Estimates for ideal, clean interfaces

titanium silicon carbide (0001) (P6₃/mmc) deposited on ruthenium aluminide (100) (Pm3̄m) by surrogate r²SCAN+rVV10 → work of interfacial separation 7.21 J/m^2
ruthenium aluminide (100) (Pm3̄m) deposited on molybdenum monocarbide (112̄0) (P6̄m2) by surrogate r²SCAN+rVV10 → work of interfacial separation 5.19 J/m^2
P63/mmc Nd(0001) on I-42d CuBSe2(101) by surrogate r²SCAN+rVV10 (remark: this method failed a lab check: work of separation) → work of interfacial separation 2.12 J/m^2
tantalum dioxide (110) (P4₂/mnm) deposited on Ti₃AlC (100) (Pm3̄m) by surrogate r²SCAN+rVV10 → work of interfacial separation 2.58 J/m^2